GaAs/AlxGa1−xP (x = 0.6875) interface, (001) orientation, at the in-plane lattice constant of InAs
functional: ML-HSE06 + spin-orbit coupling
remark: this method failed a lab check
valence band offset of GaAs with respect to Al0.6875Ga0.3125P: 0.53 eV